Q: What does ML-r2SCAN+rVV10 give for P-4m2 AlGaAs2(112) [zincblende (110)] on Imma Zn2SnO4(001) [spinel (100)] (remark: this method failed a lab check)?
A: The work of separation is 1.39 J/m².

Task: estimate the ML-r2SCAN+rVV10 result for ZrB2(10-11)/Bi2O2Te(101) (remark: this method failed a lab check).
Answer: work of separation 1.58 J/m²

Task: estimate the ML-r2SCAN+rVV10 result for P63/mmc Hf(0001) on Im-3m W(111), fit 2 (remark: this method failed a lab check).
Answer: work of separation 4.88 J/m²

Task: estimate the ML-r2SCAN+rVV10 result for Ag(100)/ScF3(110) (remark: this method failed a lab check).
Answer: work of separation 0.37 J/m²

Task: estimate the ML-r2SCAN+rVV10 result for NaBr(100)/KCuO2(010) (remark: this method failed a lab check).
Answer: work of separation 0.15 J/m²

Task: estimate the ML-r2SCAN+rVV10 result for WSi2(101)/BeS(110), coincidence cell 3 (remark: this method failed a lab check).
Answer: work of separation 0.65 J/m²

Q: What does ML-r2SCAN+rVV10 give for KDyS2(10-14)/Ge3N4(10-10) (remark: this method failed a lab check)?
A: The work of separation is 1.29 J/m².

Q: What does ML-r2SCAN+rVV10 give for cubic C(100)/Cu2ZnSnS4(100) (remark: this method failed a lab check)?
A: The work of separation is 2.58 J/m².

Task: estimate the ML-r2SCAN+rVV10 result for Bi2TeO5(100)/MgS(100) (remark: this method failed a lab check).
Answer: work of separation 0.47 J/m²

Task: estimate the ML-r2SCAN+rVV10 result for Fd-3m PrPt2(110) on P63/mmc Ta2AlC(0001) (remark: this method failed a lab check).
Answer: work of separation 4.05 J/m²

Q: What does ML-r2SCAN+rVV10 give for Fm-3m Au(110) on Pm-3m HoRh(111) (remark: this method failed a lab check)?
A: The work of separation is 3.47 J/m².

Task: estimate the ML-r2SCAN+rVV10 result for Pb(100)/TlBiTe2(01-12) (remark: this method failed a lab check).
Answer: work of separation 0.53 J/m²